The numbers that follow are not calculations or measurements: all are machine-learned estimates of what the specified method would give. Some random noise has been added.

The predicted interfacial segregation energy (energy at the preferred interface site, taking the semiconductor interior as zero) for Nb3Au on SiGe(001) with an interstitial Ta atom at the interface (remark: an idealized interface), using ML-estimated r2SCAN, is -2.8 eV.
At the ML-estimated r2SCAN level, the segregation energy per atom (most stable interface position minus a position inside the semiconductor) for the In/Ge(110) heterointerface hosting a single Cr interstitial (remark: an idealized interface) is -2.1 eV.
Using ML-estimated HSE06, we find that the pair binding energy (neutral charge states, negative if unbound) for the Ga_Si substitutional defect with substitutional Au on the Si site as its nearest neighbour in Si is about 0.5 eV.
ML-estimated HSE06 puts the interstitial binding energy (relative to the existing neutral cluster and a distant neutral interstitial, positive if bound) for Si containing Ni at an interstitial site attached to the vacancy-centred Al2V cluster at 2.46 eV.
In ML-estimated r2SCAN, the relaxed adhesion energy (work per area to split the interface, minimized over which surface keeps the impurity) associated with the Ga(010)/orthorhombic perovskite-type CaTiO3(001) interface with 2.4 atoms of O per square nanometre (remark: not checked against measurements) is 0.99 J/m².
ML-estimated HSE06 binding energy (drop in energy from two distant neutral defects to one neutral pair) for substitutional Ru on the Si site adjacent to the Cd_Si substitutional defect in silicon: 0.5 eV.
Estimated bulk-to-interface transfer energy (dopant energy at the best interface site minus that in the semiconductor) for the Sb/SiGe(001) interface with the Ta interstitial (remark: an idealized interface) (ML-estimated r2SCAN): -1.2 eV.
According to ML-estimated HSE06, the neutral-pair binding energy (positive when the pair is more stable than its separate neutral parts) for the nearest-neighbour pair of the Sb-on-Zn substitution and the Te_Se substitutional defect in ZnSe equals 0.8 eV.
Estimated segregation energy (final minus initial energy as the dopant leaves the semiconductor interior for the best interface site) for LaIr2 on Si(110) with Sb on a host lattice site at the interface (remark: an idealized interface) (ML-estimated r2SCAN): -1.27 eV.
Question: For an interface between NbB and Si(001) containing the Ni interstitial (remark: an idealized interface), what is the segregation energy per atom (most stable interface position minus a position inside the semiconductor) in ML-estimated r2SCAN? Answer: -1.6 eV.
Within ML-estimated HSE06, the trapping energy (energy released when the neutral cluster binds one more neutral interstitial) for a vacancy whose nearest neighbours include three Ga in Si (Fd-3m) with the Na interstitial attached comes to 2.3 eV.
Question: For a single Pd interstitial adjacent to the Ti interstitial in diamond, what is the pair binding energy (neutral charge states, negative if unbound) in ML-estimated HSE06? Answer: 4.0 eV.
The predicted pairwise binding energy for Cd at a site normally held by Si adjacent to the Cr interstitial in SiO2 (P3221) (remark: all defects neutral), using ML-estimated HSE06, is 8.67 eV.
For Pt3Si on Ge(111) with a single Cr interstitial at the interface (remark: an idealized interface), ML-estimated r2SCAN gives the interface segregation energy as -2.44 eV.
